| compound | space group | method | ΔE_f [eV atom⁻¹] |
|---|---|---|---|
| ZnCo3Ni2 | P6/mmm | ML-DFT-r2SCAN | 0.04 |
| Na2BaGeTe4 | #2 | ML-r2SCAN+rVV10 | -1.00 |
| GaNb3(PO4)6 | #146 | ML-r2SCAN+U | -2.62 |
| Li5CaZnAs3 | #8 | ML-DFT-r2SCAN | -0.90 |
| CaMn2HfO6 | #146 | ML-r2SCAN+U | -2.83 |
| YScCu2 | #225 | ML-DFT-r2SCAN | -0.20 |
| Sc8Pt2Ta | #4 | ML-DFT-r2SCAN | -0.51 |
| Sc4TiTaMo4C10 | P4/m | ML-DFT-r2SCAN | -0.54 |
| Lu4Zr3O12 | #174 | ML-DFT-r2SCAN | -3.77 |
| YSiTe3 | #148 | ML-DFT-r2SCAN | -0.92 |
| GeRh6Zn5 | #71 | ML-DFT-r2SCAN | -0.52 |
| Sr6MgSbAu2 | #38 | ML-DFT-r2SCAN | -0.63 |